Learned estimates of DFT results for known or invented materials

crystal	space group	case	functional	remark	result
a-Sc0.6Ta0.4O0.91N0.39 gate dielectric on 4H-SiC	-	-	ML-r2SCAN with hybrid band edges	a learned potential made the glass; this method failed a lab check	conduction-edge offset (Sc0.6Ta0.4O0.91N0.39 relative to 4H-SiC) -0.19 eV
amorphous B55Si16N19H10 at 2.339 g/cm³	-	-	ML-r2SCAN+rVV10	a learned potential made the glass	ΔE_f -0.18 eV/atom
Tl2Zn3Se4	Ibam	Sn-on-Zn substitution (Sn_{Zn})	an ML model of the study of a defect (r2SCAN+rVV10, against HSE06's band edges)	further charges may be stable	formation energy of the defect with the Fermi level at mid-gap, under growth conditions that favour it 0.91 eV
Be4SeS7	P1	-	ML-DFT (r2SCAN)	-	optical dielectric constant 6.11
Ba3Zn2Cu2TeO4	P6_3/mmc	Cu–Zn antisite pair, charge: 0	ML-r2SCAN+rVV10	-	close anti-site pair energy 0.78 eV
amorphous Co87Nb9Mo4	-	-	ML-DFT (r2SCAN)	a learned potential made the glass	dens. 9.00 g/cm³
Cu11Sb7Pd17Pt	P4/nmm	-	ML-DFT (PBEsol)	-	room-temperature resistivity 17.8 μΩ-cm
amorphous Ge0.57Al0.22Ta0.13Sc0.08O1.039N0.584	-	-	ML-hybrid DFT (HSE06)	a learned potential made the glass	estimated bandgap with tail states 3.66 eV